Neural-network predictions for possibly hypothetical materials

BiReS₄ (space group No. 63)
functional: ML-r²SCAN
interband part of Im ε(ω) at a photon energy of 0.75 eV: 7.2

Ca₁₃Ge₂₀N₁₂O₃₅ (space group No. 143)
functional: ML-r²SCAN
largest longitudinal component of the piezoelectric stress tensor in any direction: 0.33 C/m²

SrPt2S3 (space group P41212)
functional: ML-r²SCAN
K/G: 5.52

CoRh₂S₄ (space group No. 227)
functional: ML-r²SCAN
largest atomic magnetic moment: 2.20 μB

Al(111)/LiGaO₂(010)
functional: ML-r²SCAN+rVV10
remark: this method failed a lab check
work of adhesion (capped at twice the metal surface energy): 1.60 J/m²

SrAl₂PdSi (space group No. 107)
functional: ML-r²SCAN
absorptive part ε2 of the interband dielectric function averaged from 800 to 2500 nm: 14.8

La₃MgGa₂ (space group No. 7)
functional: ML-r²SCAN
longitudinal elastic wave velocity (vl): 3.62 km/s

MnTe₂O₅F (space group No. 2)
functional: ML-r²SCAN+U
single-crystal elastic constant C13: 25 GPa

Ti16V8Si9Ge3N12 (space group Pm)
functional: ML-r²SCAN
interband part of Im ε(ω) at a photon energy of 3 eV: 14.1

Co₄Ge₃ (space group No. 63)
functional: ML-r²SCAN
largest atomic magnetic moment: 1.39 μB

BaZr(PO₄)₂ (space group No. 119)
functional: ML-r²SCAN
wavenumber ν̃ of the most intense IR line: 945 cm⁻¹

stronalsite (Na₂SrAl₄Si₄O₁₆)
functional: ML-r²SCAN
c-axis electron effective mass: 0.48 mₑ